Formula; Symmetry; Case; Functional; Result
Al; -; dilute-limit Ag incorporation; ML-DFT-r2SCAN; dissolution energy from the elemental solute 0.21 eV
cubic Sm2Mn2O7; Fd-3m; Sm vacancy (V_Sm) diffusion, ion charge: 3, path: the easiest; ML-r2SCAN+U on a learned potential's paths; activation energy for migration 2.98 eV